Estimates, from a fitted model

Columns: ML-estimated band gap energy [eV]; ML-estimated volume per atom [Å³]
Ba0.92Sn0.08Nb2O6 (P21/c) = 3.4 13.65
BGa0.8Sc0.2O3 = 5.8 9.16
As2 Be1 N4 = 3.6 11.71
Ga4 Se21 Y6 Zr3 = 1.2 24.3
TiTl2Cu2S4 = 1.6 21.8
CuGaS1.07Se0.93 = 2.1 20.1
DyVMnO5 = 1.8 12.89
CsPbI1.88Br1.12 = 2.0 43.1
Ag2 Fe1 O2 S2 Sr2 = 1.7 17.32
Zn1.9Pt0.1NCl = 2.7 16.62
RbLiZnS2 = 3.8 21.8
Ti0.08Zr0.92O2 = 4.4 11.40
La4 N4 S3 = 1.8 19.26
Bi2 Cr1 O6 = 1.7 14.25
CsBiSe1.7S0.3 = 0.9 34.9
As4 Cd1 Ga4 Te1 = 1.1 24.6
Zn0.9Al0.1O = 3.5 11.86
Ag4 Cs2 Se3 = 1.1 27.8
Ge4TeS2.1Se0.9 = 0.9 23.5
Al0.94Ga0.06Ag1.75Sb5.75Te11 = 0.42 30.8
Cd5 P5 V1 = 0.9 21.7
Pr0.05Sr0.95MnO3 = 2.3 11.68
Tl4Sb2PdCl12 = 1.9 28.6
P2 S9 Sr3 = 3.5 24.5